{"compound": "α-Pt₂Si(112)/orthorhombic W₂C(101) interface", "method": "ML-r2SCAN+rVV10", "Φ(Pt₂Si) − Φ(W₂C) [eV]": 0.99}
{"compound": "cubic TaC(100)/monoclinic Ni₃Sn₄(201̄) interface", "method": "ML-r2SCAN+rVV10", "Φ(TaC) − Φ(Ni₃Sn₄) [eV]": -0.78}
{"compound": "bcc Li(100)/orthorhombic Ta₅B₆(010) interface", "method": "ML-r2SCAN+rVV10", "Φ(Li) − Φ(Ta₅B₆) [eV]": -2.40}
{"compound": "cubic FeCo(110)/cubic ZrB₁₂(111) interface, coincidence cell 2", "method": "ML-r2SCAN+rVV10", "Φ(FeCo) − Φ(ZrB₁₂) [eV]": -0.96}
{"compound": "hexagonal Dy(0001)/cubic Ni₃Ge(111) interface", "method": "ML-r2SCAN+rVV10", "Φ(Dy) − Φ(Ni₃Ge) [eV]": -1.64}
{"compound": "hexagonal Hf(101̄0)/cubic AuZn(111) interface", "method": "ML-r2SCAN+rVV10", "Φ(Hf) − Φ(AuZn) [eV]": -0.71}
{"compound": "I4/mmm NbGa3(101) on Fm-3m TiN(100), fit 2", "method": "ML-r2SCAN+rVV10", "Φ(NbGa₃) − Φ(TiN) [eV]": 1.69}
{"compound": "cubic SrPd₂(111)/hexagonal Ta₄AlC₃(0001) interface", "method": "ML-r2SCAN+rVV10", "Φ(SrPd₂) − Φ(Ta₄AlC₃) [eV]": -1.94}
{"compound": "Pm-3n Nb3Te(110) on Fm-3m Ag(110), fit 4", "method": "ML-r2SCAN+rVV10", "Φ(Nb₃Te) − Φ(Ag) [eV]": -0.65}
{"compound": "B2 TiTc(100)/fcc Au(111) interface", "method": "ML-r2SCAN+rVV10", "Φ(TiTc) − Φ(Au) [eV]": -1.05}
{"compound": "P-3m1 TiSe2(0001) on Fm-3m Cu(100), fit 3", "method": "ML-r2SCAN+rVV10", "Φ(TiSe₂) − Φ(Cu) [eV]": 0.90}
{"compound": "P4/mbm Nb3B2(100) on Fm-3m TaN(100), fit 2", "method": "ML-r2SCAN+rVV10", "Φ(Nb₃B₂) − Φ(TaN) [eV]": 0.68}
{"compound": "Im-3m W(110) on Pm-3m MgAu(100)", "method": "ML-r2SCAN+rVV10", "Φ(W) − Φ(MgAu) [eV]": 0.43}
{"compound": "tetragonal Sn(110)/B20 PdGa(100) interface", "method": "ML-r2SCAN+rVV10", "Φ(Sn) − Φ(PdGa) [eV]": 0.02}
{"compound": "tetragonal Hf₃Te₂(001)/hexagonal Zr(101̄0) interface", "method": "ML-r2SCAN+rVV10", "Φ(Hf₃Te₂) − Φ(Zr) [eV]": 0.29}
{"compound": "body-centered tetragonal In(101)/tetragonal NbAs(001) interface", "method": "ML-r2SCAN+rVV10", "Φ(In) − Φ(NbAs) [eV]": -0.10}
{"compound": "Cmcm CaAg(001) on Fm-3m Cu(110), fit 3", "method": "ML-r2SCAN+rVV10", "Φ(CaAg) − Φ(Cu) [eV]": -1.36}
{"compound": "Pm-3m PrMg(100) on Pnma ZrPtGe(001), fit 3", "method": "ML-r2SCAN+rVV10", "Φ(PrMg) − Φ(ZrPtGe) [eV]": -2.11}
{"compound": "P4/mmm BaNb4O6(001) on P42/mnm RuO2(110)", "method": "ML-r2SCAN+rVV10", "Φ(BaNb₄O₆) − Φ(RuO₂) [eV]": -2.68}
{"compound": "Pnma Co2Si(101) on Cmcm BaPd(010)", "method": "ML-r2SCAN+rVV10", "Φ(Co₂Si) − Φ(BaPd) [eV]": 2.81}
{"compound": "cubic LaB₆(111)/tetragonal Sn(100) interface", "method": "ML-r2SCAN+rVV10", "Φ(LaB₆) − Φ(Sn) [eV]": -0.20}
{"compound": "hexagonal NbN(101̄0)/tetragonal ZrH₂(101) interface", "method": "ML-r2SCAN+rVV10", "Φ(NbN) − Φ(ZrH₂) [eV]": 1.76}
{"compound": "orthorhombic Nb₂B₃(010)/rhombohedral MoB₂(101̄4) interface", "method": "ML-r2SCAN+rVV10", "Φ(Nb₂B₃) − Φ(MoB₂) [eV]": -0.70}
{"compound": "cubic Ca(100)/InAl₃(100) (Pm3̄m) interface, coincidence cell 2", "method": "ML-r2SCAN+rVV10", "Φ(Ca) − Φ(InAl₃) [eV]": -1.53}